Estimates, from a fitted model

ML-estimated bulk modulus K [GPa]:
La-Co compound La7Co3 (space group P63mc) | 32
Cd2Bi2H2SO9 | 58
barium tin carbide BaSn3C | 47
strontium telluride Sr3Te2 | 33
CsPb2Br2.15I2.85 | 12
gadolinium bismuth iridium oxide Gd1.7Bi0.3Ir2O7 (space group Fd-3m) | 190
CuIrF6 | 32
RbAlTeO4 (space group Pna21) | 33
indium aluminum nitride In0.92Al0.08N | 130
GeAu2 | 120
Hg2O4Si | 90
barium gadolinium sulfide BaGdS3 | 57
Er2Si3.25Ge0.75N6C | 150
Mn4Sb2O9 | 150
NaYXe2F8 | 25
TiV0.6Cr0.4InC | 150
zinc aluminum gallium oxide ZnAl0.5Ga1.5O4 | 200
Eu3Ga2Cl2O5 | 75
Ge2TeS | 39
FeH6Mn2 | 79
Zr3Si0.65Ge0.35C2 | 170
K1.73Na0.27MgC2O6 (space group R-3m) | 56
rubidium cobalt sulfide Rb6CoS4 | 21
Mn-Fe-Co compound MnFeCo | 150